Machine-learning estimates, not calculations

[ML-estimated HSE06] silicon, complex of Pd on the Si sublattice and an extra Fe atom between lattice sites at nearest-neighbour separation: binding energy when E_F lies at the conduction band's bottom = 0.88 eV
[ML-HSE06] bulk 2H-MoS2, nearest-neighbour pair of W on the Mo sublattice and Sn occupying one Mo site (remark: shallow levels aren't counted): CBM-referenced depth of ε(0/-1) = 1.26 eV
[ML-predicted HSE06] α-Al2O3, Be_Al-Ti_Al pair: neutral-state association energy = 3.66 eV
[estimated HSE06] wurtzite AlN (P63mc), Be atom at an interstitial site paired with a N interstitial: neutral complex dissociation energy = 2.74 eV
[ML-predicted HSE06] SiGe, ordered as zinc blende (the real alloy is random), P at a site normally held by Si and an interstitial N atom side by side (remark: shallow levels aren't counted): energy of the +1/0 transition above the valence band top = 0.09 eV
[surrogate HSE06] monoclinic HfO2 (P21/c), complex of lutetium on the hafnium site and tellurium on the oxygen site: complex binding energy, Lu_Hf(-1) + Te_O(+2) → Lu_Hf–Te_O(+1) = 0.91 eV
[surrogate HSE06] monoclinic Ga2O3, complex of a H atom at an interstitial site and an extra, interstitial Mn atom (remark: shallow levels aren't counted): ε(+2/+1) measured down from the conduction band edge = 0.94 eV
[surrogate HSE06] α-quartz SiO2, F_O-P_O pair (remark: shallow levels aren't counted): transition level below conduction band (+1/0) = 5.67 eV
[ML-HSE06 hybrid DFT] rhombohedral perovskite lanthanum aluminate, Ca dopant on a La site neighboring a vanadium interstitial: binding energy for Ca_La′ + vanadiumᵢ• -> (Ca_La-vanadiumᵢ)× (energy released on pairing) = 0.56 eV
[ML-HSE06] β-Si3N4, Zr_Si substitutional defect and an extra H atom between lattice sites side by side: binding energy for Zr_Si(-1) + H_i(-1) → Zr_Si–H_i(-2) = 0.25 eV
[ML-predicted HSE06] quartz-type GeO2, S on O's site next to interstitial F: energy released by the reaction S_O(+1) + F_i(0) → S_O–F_i(+1) = 2.88 eV
[estimated r2SCAN] 4H-SiC, Zn_C–V_C pair carrying total charge 0: diffusion barrier = 4.76 eV